Q: What does ML-r2SCAN+rVV10 shifted to the HSE06 gap give for AgC₅O₃NH₄S [C2]?
A: The predicted offset of the absorption onset above the band gap is 0.121 eV.

Task: estimate the ML-r2SCAN shifted to the HSE06 gap result for PbMn₂F₆ [P3̄1m].
Answer: predicted offset of the absorption onset above the band gap 0.495 eV

Task: estimate the ML-r2SCAN shifted to the HSE06 gap result for Fr₃WH₇ [Fmm2].
Answer: predicted offset of the absorption onset above the band gap 0.339 eV

Q: What does ML-r2SCAN+rVV10 shifted to the HSE06 gap give for Cs₆Li₃GaSb₄ [P6₃/mmc]?
A: The predicted offset of the absorption onset above the band gap is 0.220 eV.

Task: estimate the ML-r2SCAN shifted to the HSE06 gap + SOC result for Na₃InCl₆ [C2].
Answer: predicted offset of the absorption onset above the band gap 0.098 eV

Q: What does ML-r2SCAN+rVV10 shifted to the HSE06 gap give for YAuS₂ [Pnma]?
A: The predicted offset of the absorption onset above the band gap is 0.271 eV.

Task: estimate the ML-r2SCAN shifted to the HSE06 gap result for La₂Y₃Tl₅Cr₁₀O₄₀ [P2₁/c].
Answer: predicted offset of the absorption onset above the band gap 0.054 eV

Q: What does ML-r2SCAN+rVV10 shifted to the HSE06 gap give for C₁₀H₁₂Ni₂O₄Zn [P2/c]?
A: The predicted offset of the absorption onset above the band gap is 0.065 eV.

Task: estimate the ML-r2SCAN+rVV10 shifted to the HSE06 gap result for Cs2PdBr4 [P4/mmm].
Answer: predicted offset of the absorption onset above the band gap 1.094 eV

Task: estimate the ML-r2SCAN shifted to the HSE06 gap result for Rb2KZrOF5 [I4mm].
Answer: predicted offset of the absorption onset above the band gap 0.203 eV

Q: What does ML-r2SCAN+rVV10 shifted to the HSE06 gap give for Tl₅S₂Br [I4/mcm]?
A: The predicted offset of the absorption onset above the band gap is 0.412 eV.

Q: What does ML-r2SCAN shifted to the HSE06 gap give for potassium orthotungstate (K₂WO₄) [R3̄]?
A: The predicted offset of the absorption onset above the band gap is 0.360 eV.

Q: What does ML-r2SCAN shifted to the HSE06 gap give for Pr₂MnO₂Se₂ [P4̄m2] (remark: 4f levels left out)?
A: The predicted offset of the absorption onset above the band gap is 0.198 eV.

Task: estimate the ML-r2SCAN shifted to the HSE06 gap result for Cs₂Pt(NO₂)₄Cl₂ [P2₁/c].
Answer: predicted offset of the absorption onset above the band gap 0.091 eV

Task: estimate the ML-r2SCAN+rVV10 shifted to the HSE06 gap result for Gd6CuCl10 [P-1].
Answer: predicted offset of the absorption onset above the band gap 0.119 eV

Task: estimate the ML-r2SCAN+rVV10 shifted to the HSE06 gap result for SrCdCl₄ [C2/m].
Answer: predicted offset of the absorption onset above the band gap 0.208 eV

Task: estimate the ML-r2SCAN shifted to the HSE06 gap result for Zr₆Ta₂Nb₄O₂₇ [C2].
Answer: predicted offset of the absorption onset above the band gap 0.229 eV

Q: What does ML-r2SCAN shifted to the HSE06 gap give for CaZnS2 [P-4m2]?
A: The predicted offset of the absorption onset above the band gap is 0.134 eV.

Task: estimate the ML-r2SCAN+rVV10 shifted to the HSE06 gap result for RbRaVS₄ [P2₁/m].
Answer: predicted offset of the absorption onset above the band gap 0.172 eV

Q: What does ML-r2SCAN+rVV10 shifted to the HSE06 gap give for C9H9N3O6CsZr2V [P-1]?
A: The predicted offset of the absorption onset above the band gap is 0.069 eV.

Task: estimate the ML-r2SCAN shifted to the HSE06 gap result for NaSi₃AlO₈ [P1̄].
Answer: predicted offset of the absorption onset above the band gap 0.979 eV

Task: estimate the ML-r2SCAN shifted to the HSE06 gap result for Ga₂BP₃O₁₂ [P6₃/m].
Answer: predicted offset of the absorption onset above the band gap 0.824 eV

Task: estimate the ML-r2SCAN shifted to the HSE06 gap result for Rb₂Be₂Si₈O₁₉ [P2₁/m].
Answer: predicted offset of the absorption onset above the band gap 0.901 eV

Q: What does ML-r2SCAN+rVV10 shifted to the HSE06 gap give for USe₂Br₂ [P1̄]?
A: The predicted offset of the absorption onset above the band gap is 0.065 eV.

Q: What does ML-r2SCAN shifted to the HSE06 gap give for trilithium nitride (Li₃N) [P6₃/mmc]?
A: The predicted offset of the absorption onset above the band gap is 0.811 eV.

Task: estimate the ML-r2SCAN+rVV10 shifted to the HSE06 gap result for KLiHgS₂ [P2/c].
Answer: predicted offset of the absorption onset above the band gap 0.283 eV

Task: estimate the ML-r2SCAN shifted to the HSE06 gap result for AgInGe₂O₆ [C2/c].
Answer: predicted offset of the absorption onset above the band gap 0.800 eV

Task: estimate the ML-r2SCAN shifted to the HSE06 gap result for NaClF2 [P63/mmc].
Answer: predicted offset of the absorption onset above the band gap 1.568 eV

Q: What does ML-r2SCAN shifted to the HSE06 gap give for BaCuMgF₇ [P2₁/c]?
A: The predicted offset of the absorption onset above the band gap is 0.027 eV.

Q: What does ML-r2SCAN+rVV10 shifted to the HSE06 gap give for C₄H₁₀I₃N₂O₂At [P1̄]?
A: The predicted offset of the absorption onset above the band gap is 0.066 eV.

Q: What does ML-r2SCAN shifted to the HSE06 gap give for BaPd(CN₃)₂ [Pmmn]?
A: The predicted offset of the absorption onset above the band gap is 0.219 eV.

Task: estimate the ML-r2SCAN+rVV10 shifted to the HSE06 gap result for CsUTaSe6 [P312].
Answer: predicted offset of the absorption onset above the band gap 0.160 eV